Formula & Symmetry & Case & Method & Remark & Result \\
\hline
Ca2PO3N & Pnma & (101) surface & ML-r2SCAN meta-GGA & - & specific surface energy 1.1 J m-2 \\
scandium cobalt antimonide (Sc2CoSb) & No. 11 & neutral antimony monovacancy, at the Sb-rich extreme & ML-r2SCAN meta-GGA & - & E_form 3.8 eV \\
La(111) on Mo2C(111) (ζ-Fe2N structure) & - & - & ML-r²SCAN+rVV10 & this method failed a lab check & ideal work of separation 3.2 J m-2 \\
Al2VGa6Co8 intermetallic & No. 87 & neutral vanadium monovacancy, at the V-rich extreme & ML-r2SCAN meta-GGA & - & E_form 1.1 eV \\
copper tin hafnium oxide (Cu2SnHf2O8) & No. 5 & - & ML-r²SCAN+U, with HSE06's ε∞ & - & static k value 15 \\
Li34H28O16 & P-1 & - & ML-r²SCAN+rVV10 & - & enthalpy of formation -1.2 eV atom⁻¹ \\
Y2Nb12Pt7 intermetallic & No. 174 & neutral niobium monovacancy, at the Nb-rich extreme & ML-r2SCAN meta-GGA & - & E_form 1.7 eV \\
BaTb7Nb3In6Te6S2 & P3m1 & - & ML-r²SCAN+rVV10 & 4f levels left out & estimated bandgap 0.0 eV \\